Machine-learning estimates.

[ML-r²SCAN+rVV10] In1 Ta2 Te4 (Imm2, No. 44): heat of formation with spin-orbit effects included = -0.4 eV atom⁻¹